trigonal BaB12Cl12 [P31c]
functional: ML-r²SCAN
Poisson ratio: 0.279